Machine-learning estimates for real and hypothetical materials

ML-DFT (r2SCAN) run on orthorhombic La-Co compound La3Co (Pnma) finished: mean vibrational frequency = 78 cm⁻¹
ML-DFT (r2SCAN) run on orthorhombic La-Y-Pd compound LaY2Pd (Cmcm) finished: mean vibrational frequency = 96 cm⁻¹